Machine-learning estimates, not calculations

diamond cubic Si in Fd-3m, Bi substituting for Si paired with Mg at a Si site | ML-HSE06 | fixed-charge binding energy for Bi_Si(+1) + Mg_Si(-1) → Bi_Si–Mg_Si(0) 1.05 eV
α-quartz SiO2, 1NN complex of one F atom in an interstitial position with substitutional Sc on the Si site | ML-predicted HSE06 | binding energy, neutral complex from neutral partners 1.67 eV